Surrogate-model predictions

{"formula": "Er2O2Se(0001) (P-3m1) on top of Na3As(0001) (P63/mmc)", "xc": "ML-estimated r2SCAN+rVV10", "interfacial work of separation [J/m²]": 0.44}
{"formula": "AlAs(111)B (F-43m) on top of Ge2As2Te5(0001) (P-3m1)", "xc": "ML-estimated r2SCAN+rVV10", "interfacial work of separation [J/m²]": 0.65}